Estimates from a network trained on simulations for materials that may not exist:

ML-HSE06 hybrid DFT gives the (010) surface of AlH21C8NClO8 (space group P-1) (from the bulk band edges) an ionization potential (IP) of 7.0 eV.

ML-HSE06 + spin-orbit coupling predicts that an In₀.₂₅Al₀.₇₅Sb/In₀.₆₈₇₅Al₀.₃₁₂₅As₀.₁₈₇₅Sb₀.₈₁₂₅ heterostructure on InAs(001) (remark: this method failed a lab check) has a conduction-band edge of the second layer above that of the first layer of -0.5 eV.

ML-HSE06 hybrid DFT predicts that F₁₀Ga₃Rb (space group Fm3̄m, cubic) has a high-frequency dielectric constant ε_∞ of 2.0.

an ML model of a dielectric-dependent hybrid + spin-orbit coupling predicts that a potassium niobate/BaSn₀.₂₅Ge₀.₇₅O₃ heterostructure on YInO₃(001) (remark: this method failed a lab check) has a conduction-band edge of the second layer above that of the first layer of -1.2 eV.